formula, space group, system, method, remark, result
CoFe2TeSe2, Pmmn, -, ML-DFT-r2SCAN, -, elastic shear modulus 12.5 GPa
NaScMo2O8, P-3m1, -, ML-DFT-r2SCAN, -, high-frequency dielectric constant 3.18
Be1 Cd1 Te2, #122, Li dopant on a Cd site, ML-DD-RSH-CAM, further charges may be stable, (-1/0) CTL above the VBM 0.09 eV
Ga2MoF9, P-3m1, -, ML-r2SCAN+U, without LO-TO splitting, highest Γ-point phonon frequency 694 cm-1
Cu4 Nb1, #74, -, ML-DFT-r2SCAN, -, Drude plasma energy ħΩ_p 4.43 eV
Al3 C10 Nb16 Pt1, #193, -, ML-DFT-r2SCAN, -, elastic shear modulus 126 GPa
glassy La₀.₃₈Ta₀.₃₄Hf₀.₂₈O₁.₉₈, -, -, ML-DFT-r2SCAN, a learned potential made the glass, dielectric constant κ (static) 20.9
Rb2FeCo4Ag3Te6S4, P4mm, -, ML-DFT-HSE06, -, predicted band gap 0.00 eV